Estimates for ideal, clean interfaces

At the surrogate r2SCAN+rVV10 level, Fm-3m Cu(110) on I4/mmm Ba2ZrS4(001) (remark: this method failed a lab check: work of separation) shows a work of separation of 1.21 J/m².
At the surrogate r2SCAN+rVV10 level, the Pm-3n V₃Si(110)/Im-3m K(110) interface shows a work of separation of 1.17 J/m².